Surrogate-model predictions

Formula	Symmetry	Case	Method	Remark	Result
monoclinic HfO2	-	Y replacing a Hf atom next to a N atom at an interstitial site	ML-HSE06	shallow levels aren't counted	charge transition level (-2/-4) below the conduction band minimum 1.78 eV
SiC	F-43m	K_C–V_C pair in charge state -1, 3C	ML-predicted r2SCAN	-	migration barrier 4.63 eV